Neural-network predictions for materials that may not exist.

When monoclinic MnAg2SiSeS3 (No. 8) is calculated with ML-r2SCAN meta-GGA, the splitting between the top valence band and the next same-spin band is 0.059 eV.
We ran ML-r²SCAN+rVV10 on monoclinic CeRb2Ge2O7 (No. 5) and found that its splitting between the top valence band and the next same-spin band is 0.029 eV.
When KMo(STe4)2 (P-3) is calculated with ML-r²SCAN+U, the splitting between the top valence band and the next same-spin band is 0.035 eV.
When triclinic Mn2Li14Te9 (No. 2) is calculated with ML-r²SCAN+rVV10, the splitting between the top valence band and the next same-spin band is 0.029 eV.